Values estimated by a neural network (not first-principles results)

[ML-r2SCAN+U] Ni2CrPt3(PO4)6 (P1): shear wave velocity = 3.13 km/s
[ML-r²SCAN] NiGaCaSi2 (#119): shear wave velocity = 3.52 km/s
[ML-r2SCAN+rVV10] C5H8TiO4Tl (P21): shear wave velocity = 1.61 km/s
[ML-r²SCAN] Pd2NiSc3 (#123): shear wave velocity = 2.55 km/s
[ML-r²SCAN] Sr4CuAu3 (Pmm2): shear wave velocity = 1.59 km/s
[ML-r²SCAN] Hf3Zr2P4 (C2/m): shear wave velocity = 2.94 km/s
[ML-r²SCAN] RhRu6Si5 (#71): shear wave velocity = 3.56 km/s
[ML-r²SCAN] Ca4Al4Cu4B4Mo (#87): shear wave velocity = 3.54 km/s
[ML-r2SCAN+U] Sr4MnTi3O12 (R-3m): shear wave velocity = 4.77 km/s
[ML-r²SCAN] Y3As2S (#71): shear wave velocity = 3.36 km/s
[ML-r²SCAN] Mn3Cu (C2221): shear wave velocity = 2.76 km/s
[ML-r²SCAN] Mg14NbCu (R-3m): shear wave velocity = 3.17 km/s
[ML-r2SCAN+rVV10] ZnLa4P3 (#65): shear wave velocity = 2.49 km/s
[ML-r²SCAN] CuHf2N (#63): shear wave velocity = 2.66 km/s
[ML-r²SCAN] V2GaYO8 (#164): shear wave velocity = 3.08 km/s
[ML-r²SCAN] Cu4Pd3Nb (#123): shear wave velocity = 2.29 km/s
[ML-r²SCAN] SnAl5LaBa4 (#187): shear wave velocity = 2.29 km/s
[ML-r²SCAN] GaInVTi (#200): shear wave velocity = 2.86 km/s
[ML-r2SCAN+rVV10] HoKTe4 (#125): shear wave velocity = 1.85 km/s
[ML-r²SCAN] CuNi3FeGd (#12): shear wave velocity = 2.53 km/s
[ML-r²SCAN] PdRuCa (#74): shear wave velocity = 2.53 km/s
[ML-r²SCAN] Co4Ti3Zr (#123): shear wave velocity = 3.38 km/s
[ML-r²SCAN] CuFeRhMg3Hf3 (#174): shear wave velocity = 2.23 km/s
[ML-r²SCAN] NiAu8 (#139): shear wave velocity = 1.102 km/s
[ML-r2SCAN+U] Mn3Ca2O8 (#186): shear wave velocity = 3.53 km/s
[ML-r²SCAN] NbMn2B4 (Immm): shear wave velocity = 5.74 km/s
[ML-r²SCAN] Au2Pd3Ir4Ba24 (#164): shear wave velocity = 1.23 km/s
[ML-r²SCAN] Au3IrHf12Ba32 (#128): shear wave velocity = 1.28 km/s
[ML-r²SCAN] LaCuGaSi2 (I-4m2): shear wave velocity = 2.61 km/s
[ML-r²SCAN] Ag2GePt9 (#123): shear wave velocity = 1.74 km/s
[ML-r²SCAN] U4Sb2SeS (#187): shear wave velocity = 1.99 km/s
[ML-r2SCAN+rVV10] Sr3Li2Ag4Te3S3 (Pmm2): shear wave velocity = 2.03 km/s